Learned estimates of DFT results for materials that may not exist (not first-principles results).

We ran ML-r²SCAN+rVV10 on tetragonal TaO2(110) on top of hexagonal WS2(0001) (remark: this method failed a lab check) and found that its W_sep is 0.40 J/m^2.

When tetragonal YSi2(001) on top of hexagonal MoP(0001) is calculated with ML-r²SCAN+rVV10 (remark: this method failed a lab check), the W_sep is 4.41 J/m^2.

When Fm-3m Au(111) on Cmce LaOS(111), fit 2 is calculated with ML-r²SCAN+rVV10 (remark: this method failed a lab check), the W_sep is 0.87 J/m^2.

When zircon-type HfSiO4(110) on top of zinc-blende BN(100) is calculated with ML-r²SCAN+rVV10 (remark: this method failed a lab check), the W_sep is 2.20 J/m^2.